Estimated by a model fitted to DFT

Crystal; Method; Remark; Result
1T-PdTe2 (0001) on hexagonal TaSi2 (10-11); ML-predicted r2SCAN+rVV10; -; separation work 1.6 J/m²
Cmcm YSi(010) on Pmmn Cu3Al(001); ML-predicted r2SCAN+rVV10; -; separation work 2.71 J/m²
hexagonal Nb3Te4 (10-10) on hcp Os (0001); ML-predicted r2SCAN+rVV10; -; separation work 2.25 J/m²
Pm-3m SrMnO3(100) on Pnma MoO3(100); ML-predicted r2SCAN+rVV10; -; separation work 1.12 J/m²
interface between Al (001) and PtSi (111); ML-predicted r2SCAN+rVV10; this method has passed no lab check, and failed one on pairs that react; ideal work of separation (W_sep) 2.57 J/m²
orthorhombic Zn2SnO4 (001) [spinel (100)] on orthorhombic Ba2PdF6 (100); ML-predicted r2SCAN+rVV10; -; separation work 1.31 J/m²
hexagonal LaCu2 (10-11) on orthorhombic PbBr2 (001); ML-predicted r2SCAN+rVV10; this method failed a lab check: work of separation; separation work 1.12 J/m²
orthorhombic CaAg (010) on hexagonal WN (10-10); ML-predicted r2SCAN+rVV10; -; separation work 1.78 J/m²
P63/mcm Y5Ge3(10-10) on Pnnm RuAs2(010); ML-predicted r2SCAN+rVV10; this method failed a lab check: work of separation; separation work 2.46 J/m²
interface between Os (0001) and B-terminated MgB2 (0001); ML-predicted r2SCAN+rVV10; this method has passed no lab check, and failed one on pairs that react; ideal work of separation (W_sep) 5.56 J/m²
interface between Cu (111) and V-terminated V3Si (001); ML-predicted r2SCAN+rVV10; this method has passed no lab check, and failed one on pairs that react; ideal work of separation (W_sep) 3.2 J/m²
rhombohedral RbLuO2 (0001) on rhombohedral InF3 (01-12); ML-predicted r2SCAN+rVV10; -; separation work 0.6 J/m²